(111)-oriented Cs2F6FeNa surface (Fm-3m) by ML-r²SCAN => VBM depth below vacuum 5.1 eV
AsKSi (C2) by ML-r²SCAN+rVV10 => shear modulus 14 GPa
V(110) on Sr-ended SrHfO3(010) (orthorhombic perovskite structure) by ML-r²SCAN+rVV10 with HSE06 band edges => electron barrier height 1.3 eV
Ag (P63/mmc), Se in dilute solid solution by ML-r²SCAN => dissolution energy from the elemental solute 0.1 eV
film of P63/mmc V2GaC(0001) on Cmce KO(110) by ML-r²SCAN+rVV10 with HSE06 band edges (remark: this method failed a lab check) => electron barrier height 2.2 eV
Sr3P3N7 (P2/c) by ML-HSE06 => ion-clamped dielectric constant 4.1
LiThAgAs2 (P3m1) by ML-DD-RSH-CAM with spin-orbit coupling => predicted E_gap 1.2 eV
tri-alpha-PbO2-type O6Ta2Zn by ML-r²SCAN => ion-clamped dielectric constant 5.0
Mg3O8PdTl2 (Pc) by ML-r²SCAN => mh* 2.7 m_0
Cs2GeOSSe (C2/m) by ML-r²SCAN+rVV10 => CBM effective mass 0.5 m_0
La3Pd2O (Pnma) by ML-r²SCAN+rVV10 => formation enthalpy -1.5 eV per atom
Ni(111) contact to 1L MoTe2 by ML-r²SCAN+rVV10 => unrelaxed W_sep 1.4 J/m²
GdSi/α-Ga2O3(0001) contact by ML-r²SCAN with HSE06 band edges (remark: this method failed a lab check; 4f levels left out) => electron barrier height 0.0 eV
CoFeNi5V (P4/mmm) by ML-r²SCAN => shear modulus 103 GPa
Br9Ce6Cl3F4H2 (P-1) by ML-r²SCAN+rVV10 => mh* 48 m_0
Br4Cs2Mg (I4/mmm) by ML-r²SCAN+rVV10 => mh* 2.7 m_0